Estimated by a model fitted to DFT

Within estimated r²SCAN+rVV10, the Cd(0001)/CdF2(111) interface (remark: this method failed a lab check: a work of adhesion's change between two substrates) is found to have a separation work of 0.61 J/m2.

Within estimated r²SCAN+rVV10, Im-3m Fe(110) on P-6m2 MoP(0001) is found to have an ideal work of separation (W_sep) of 5.15 J/m2.

Within estimated r²SCAN+rVV10, a tetragonal NbP(001)/cubic PrMg2(111) junction is found to have an ideal work of separation (W_sep) of 2.96 J/m2.

a hexagonal K3Sb(0001)/hexagonal InGaO3(0001) junction was studied in estimated r²SCAN+rVV10, where its ideal work of separation (W_sep) equals 1.19 J/m2.

Within estimated r²SCAN+rVV10, AgMg(110) on N-ended Ti3AlN(001) (antiperovskite structure) (remark: this method has passed no lab check, and failed one on pairs that react) is found to have a separation work of 1.92 J/m2.

Within estimated r²SCAN+rVV10, an orthorhombic In4Te3(010)/cubic PbSe(100) junction is found to have an ideal work of separation (W_sep) of 0.25 J/m2.

Within estimated r²SCAN+rVV10, a cubic Mo(110)/rhombohedral Ni3Se2(10-11) junction is found to have an ideal work of separation (W_sep) of 2.81 J/m2.

Im-3m K(110) on Pm-3m Ba3SnO(110) was studied in estimated r²SCAN+rVV10, where its ideal work of separation (W_sep) equals 0.42 J/m2.

a tetragonal MnPd(001)/rhombohedral Ca2AsI(10-14) junction was studied in estimated r²SCAN+rVV10 (remark: this method failed a lab check: work of separation), where its ideal work of separation (W_sep) equals 1.32 J/m2.

Within estimated r²SCAN+rVV10, a hexagonal WC(11-20)/trigonal V6C5(0001) junction is found to have an ideal work of separation (W_sep) of 5.27 J/m2.

a cubic TmAu(110)/cubic Ar(100) junction was studied in estimated r²SCAN+rVV10 (remark: this method failed a lab check: work of separation), where its ideal work of separation (W_sep) equals 0.22 J/m2.

Pm-3m LuPd(100) on I4/mcm W5Si3(100) was studied in estimated r²SCAN+rVV10, where its ideal work of separation (W_sep) equals 3.37 J/m2.

Within estimated r²SCAN+rVV10, an orthorhombic HfGe2(021)/hexagonal Os(10-10) junction is found to have an ideal work of separation (W_sep) of 3.9 J/m2.

a cubic RuAl(111)/cubic InP(111)A junction was studied in estimated r²SCAN+rVV10 (remark: this method failed a lab check: work of separation), where its ideal work of separation (W_sep) equals 3.74 J/m2.

I4/mcm Hf2Si(001) on Pm-3m BaMoO3(100) was studied in estimated r²SCAN+rVV10, where its ideal work of separation (W_sep) equals 3.83 J/m2.

Cmcm YGe3(010) on P-43m Cu3VSe4(100) was studied in estimated r²SCAN+rVV10 (remark: this method failed a lab check: work of separation), where its ideal work of separation (W_sep) equals 1.98 J/m2.